Properties predicted by machine learning for materials that may not exist (not simulated directly)

ML-r2SCAN+U+rVV10 predicts that ZnS₂O₆Cl₂ (P3̄) has a vibrational free energy F_vib at T = 298 K of 48 meV/atom.
ML-DFT-r2SCAN gives ThO₂ (thoria) (Pca2₁) a vibrational free energy F_vib at T = 298 K of 21 meV/atom.
ML-DFT-r2SCAN predicts that MnSc2Se4 (C2/m) has a vibrational free energy F_vib at T = 298 K of -26 meV/atom.
ML-DFT-r2SCAN predicts that Al₇Ga₃Fe₂Rh₂ intermetallic (Pnma) has a vibrational free energy F_vib at T = 298 K of 3 meV/atom.